# Predictions of a model fitted to DFT for materials that may not exist

We ran ML-r2SCAN+U and HSE06 on Mg₂Rb₁₄Te₉ [P3̄] and found that its electronic permittivity is 3.6.
When CdAgBTe₃ [Cm] is calculated with ML-HSE06, the electronic permittivity is 7.9.
When KNa4ZrOsF13 [P312] is calculated with ML-r²SCAN, the electronic permittivity is 2.1.
When tellurium(II) chloride [P1] is calculated with ML-r²SCAN, the electronic permittivity by r2SCAN is 5.5.